Surrogate-model predictions

wurtzite BeO, nearest-neighbor pair of a K atom at an interstitial site and an extra, interstitial Co atom by ML-estimated HSE06 -> binding energy of the +3 complex -1.2 eV
wurtzite AlN (P63mc), one Mo atom in place of a host Al atom and one N atom in an interstitial position on neighbouring sites by ML-estimated HSE06 -> energy gain upon Mo_Al(+1) + N_i(-1) → Mo_Al–N_i(0) 2.3 eV
polar orthorhombic HfO2, empty Hf lattice site and an extra Cu atom between lattice sites on neighbouring sites by ML-HSE06 -> fixed-charge binding energy for v_Hf(-4) + Cu_i(+1) → v_Hf–Cu_i(-3) 2.78 eV
rock-salt MgO, nearest-neighbour configuration of the Mg vacancy and Fe substituting for Mg by estimated HSE06 -> pair binding energy for a Fermi level at the conduction band's bottom -0.38 eV
bixbyite Sc2O3, nearest-neighbor pair of Zr substituting for Sc and a Na_Sc substitution by ML-estimated HSE06 -> charge-neutral pair binding energy 4.51 eV
diamond, nitrogen at a carbon site next to oxygen at a carbon site by estimated HSE06 -> reaction energy gain for N_C(+1) + O_C(0) → N_C–O_C(+1) 2.51 eV
wurtzite ZnO, nearest-neighbour pair of Y on the Zn sublattice and interstitial Zn by ML-predicted HSE06 -> binding energy associated with Y_Zn(+1) + Zn_i(+2) + 2 e⁻ → Y_Zn–Zn_i(+1) -0.24 eV
crystalline InGaZnO4, with Ga and Zn ordered in rows, Ag on In's site next to P on Ga's site by estimated HSE06 -> E_B (neutral) 5.06 eV
4H-SiC, As_Si-K_i complex by estimated HSE06 -> Fermi-level-dependent binding energy at mid-gap -0.44 eV
wurtzite GaN (P63mc), Be_Ga-Br_N pair by ML-HSE06 -> binding energy (positive if they attract) (Fermi level at mid-gap) 2.01 eV
corundum (Al2O3), Li_Al-Cl_i pair by estimated HSE06 -> energy released by the reaction Li_Al(-1) + Cl_i(+1) → Li_Al–Cl_i(0) 2.07 eV
tetragonal SrTiO3, nearest-neighbor pair of a Ti_i interstitial and Re on the Sr site by estimated HSE06 -> binding energy of the complex formed via Re_Sr(0) + Ti_i(+2) → Re_Sr–Ti_i(+2) 1.6 eV
silicon, one Fe atom in an interstitial position and an interstitial Co atom on neighbouring sites by surrogate HSE06 -> binding energy for Co_i(0) + Fe_i(0) → Co_i–Fe_i(0) 0.34 eV
β-Ga2O3, Cd_Ga-S_O pair by surrogate HSE06 -> binding energy with the Fermi level at mid-gap 0.09 eV
orthorhombic Si2N2O, In occupying one Si site next to Te on the O sublattice by surrogate HSE06 -> binding energy (Fermi level at the valence band's top) 3.02 eV
hafnon, HfSiO4, one B atom in place of a host Si atom and the Mo-on-Si substitution on neighbouring sites by ML-predicted HSE06 -> binding energy (positive if they attract) (B_Si(-1) + Mo_Si(+1) → B_Si–Mo_Si(0)) 0.53 eV
HfZrO4 (Pc), Na substituting for Zr next to a F interstitial, an ordered alloy by surrogate HSE06 -> binding energy of the -1 complex 1.56 eV
hexagonal BN, Be on B's site next to interstitial Co by estimated HSE06 -> binding energy of the pair in charge state +1 2.97 eV
alpha-quartz GeO2, Fe_i defect next to P occupying one Ge site by surrogate HSE06 -> binding energy of the complex formed via P_Ge(-1) + Fe_i(0) → P_Ge–Fe_i(-1) 1.01 eV
baddeleyite (ZrO2), fluorine in place of one oxygen atom paired with nickel substituting for zirconium by ML-estimated HSE06 -> binding energy (positive if they attract) (F_O(+1) + Ni_Zr(0) → F_O–Ni_Zr(+1)) 0.26 eV
zinc-blende InP, extra, interstitial Be atom paired with interstitial K by surrogate HSE06 -> binding energy (positive if they attract) (Be_i(+2) + K_i(+1) → Be_i–K_i(+3)) -0.53 eV
diamond-cubic Ge (Fd-3m), Ag-on-Ge substitution adjacent to the V_Ge defect by ML-predicted HSE06 -> Fermi-level-dependent binding energy at the valence band's top 2.13 eV
SiGe, ordered as zinc blende (the real alloy is random), single Sb atom replacing Si with one Sc atom in place of a host Ge atom as its nearest neighbour by ML-predicted HSE06 -> neutral binding energy 1.73 eV